Learned estimates of DFT results for possibly hypothetical materials (not first-principles results)

With ML-r2SCAN+rVV10 with HSE06 band edges, we obtain for Cmcm InI (001)/Cmc2<sub>1</sub> Si<sub>2</sub>N<sub>2</sub>O (010), fit 2 a valence band discontinuity ΔE<sub>v</sub> (positive if higher in InI) of 2.06 eV.